ML-r2SCAN with HSE06's shift gives amorphous Sb38Ga2S45Se15 (remark: a learned potential made the glass; this method failed a lab check) a predicted E_Tauc of 1.67 eV. ML-r2SCAN with HSE06's shift predicts that amorphous Ta46Hf34Si20 oxide (remark: a learned potential made the glass; this method failed a lab check) has a predicted E_Tauc of 4.96 eV.